Output of a DFT surrogate for materials that may not exist (not simulated directly)

the interface of Ge with Si0.3125Ge0.6875, pseudomorphic on GaAs(001) was studied in ML-HSE06 + spin-orbit coupling (remark: this method failed a lab check), where its ΔE_v (Ge relative to Si0.3125Ge0.6875) equals 0.2 eV.

the Ru(0001)/MoC(10−10) interface was studied in ML-r²SCAN+rVV10 (remark: this method failed a lab check), where its W_sep equals 5.5 J m-2.

amorphous In0.7Mg0.3O1.35 on 4H-SiC was studied in ML-r²SCAN with hybrid band edges (remark: a learned potential made the glass; this method failed a lab check), where its electron injection barrier equals -1.8 eV.

rhombohedral Ti6Y2LaN9 [R-3, #148] was studied in ML-DFT-r2SCAN, where its estimated bandgap energy equals 0.0 eV.

triclinic MgAs2F12 [P-1, #2] was studied in ML-r²SCAN+rVV10 (remark: without LO-TO splitting), where its ω_max(Γ) equals 766 cm⁻¹.

the TaP(103)/rhombohedral Ga2O3(0001) contact was studied in ML-r²SCAN+rVV10 with HSE06 band edges (remark: this method failed a lab check), where its electron Schottky barrier equals 1.5 eV.

Within ML-r²SCAN+rVV10, the Hf5Ge3(0001)/ScAlO3(100) interface (remark: this method failed a lab check) is found to have a W_sep of 2.2 J m-2.

Within ML-r²SCAN+rVV10, the YB4(100)/CaSnF6(01-12) interface (remark: this method failed a lab check) is found to have a W_sep of 1.8 J m-2.

cubic SnZnMg [F-43m, #216] was studied in ML-DFT-r2SCAN, where its estimated bandgap energy equals 0.0 eV.

Within ML-DFT-r2SCAN, Zr3NiPt2Ga2Al [P4mm] is found to have a plasma frequency ω_p of 3.1 eV.

Within ML-r²SCAN+U, MgGdCl4 [Pmmm] is found to have an incompressibility of 31 GPa.

Be3Cu29Si2Ge2 [C2/m] was studied in ML-DFT-PBEsol, where its estimated bandgap energy equals 0.0 eV.